| Crystal | Symmetry | Method | ΔHf [eV/atom] |
|---|---|---|---|
| VFeCoNiRu | I4/mmm | ML-DFT-r2SCAN | -0.09 |
| CrHfF₇ | Pa3̄ | ML-r2SCAN0 | -3.71 |